Output of a DFT surrogate for known or invented materials (not first-principles results).

compound	space group	method	remark	top zone-centre optical mode [cm⁻¹]
rhombohedral CoZr$_3$S$_6$	R$\bar{3}$, #148	ML-DFT (r2SCAN)	without LO-TO splitting	355
HgTiV2O8	C2/m	ML-DFT (r2SCAN)	without LO-TO splitting	989